Within ML-r2SCAN meta-GGA, ordered Ba1.5Ca1.5Mo0.5W0.5Se6 in Immm, no. 71 is found to have an electronic contribution to the dielectric constant from r2SCAN of 10.2.

Within ML-r2SCAN meta-GGA, ordered Mg0.5Zn0.5SiP2 in I-4, no. 82 is found to have a high-frequency dielectric constant of 8.6.

Within ML-r2SCAN meta-GGA, Na4VO4Cl in Cc, no. 9 is found to have an electronic contribution to the dielectric constant from r2SCAN of 2.56.

CaTiSi2O7 in C2 was studied in ML-HSE06 hybrid DFT, where its high-frequency dielectric constant equals 3.40.

SrB4O6H2 in P-1 was studied in ML-r2SCAN meta-GGA, where its high-frequency dielectric constant equals 2.56.

Within ML-r2SCAN meta-GGA, ordered ZnGe0.5Si0.5Sb2 in I-4, no. 82 is found to have a high-frequency dielectric constant of 16.1.

mercury gallium aluminum sulfide (HgGaAlS4) in I-4, no. 82 was studied in ML-HSE06 hybrid DFT, where its high-frequency dielectric constant equals 5.37.

Within ML-HSE06 hybrid DFT, Ho15Ta6Nb4Ag2O47 in P-1, no. 2 is found to have a high-frequency dielectric constant of 4.43.

Within ML-r2SCAN meta-GGA, actinium bismuth selenide (AcBi3Se6) in P21/m, no. 11 is found to have a high-frequency dielectric constant of 11.0.

Within ML-HSE06 hybrid DFT, Sr2Ta3VS9O3 in C2/m is found to have a high-frequency dielectric constant of 7.45.

Within ML-HSE06 hybrid DFT, SrP6N12H4 in Fmm2, no. 42 is found to have a high-frequency dielectric constant of 3.52.

Li2PbSiS4 in I-42m, no. 121 was studied in ML-HSE06 hybrid DFT, where its high-frequency dielectric constant equals 6.23.

Within ML-r2SCANh, Na2TiTeO6 in R3, no. 146 is found to have a high-frequency dielectric constant of 3.36.

Within ML-r2SCAN+rVV10 and HSE06, CsHoGeS4 in P21, no. 4 is found to have a high-frequency dielectric constant of 4.37.

Nb2Fe6Ni3N2O14 in I41/amd, no. 141 was studied in ML-HSE06 hybrid DFT, where its high-frequency dielectric constant equals 5.65.

MgMnGeO4 in Fd-3m, no. 227 was studied in ML-HSE06 hybrid DFT, where its high-frequency dielectric constant equals 3.39.